Calculated results with some random noise added

With approximate HSE06, we obtain for B on the Si sublattice in the first coordination shell of O at a site normally held by C in 3C-SiC a binding energy (positive if they attract) (B_Si(-1) + O_C(+2) → B_Si–O_C(+1)) of 2.65 eV.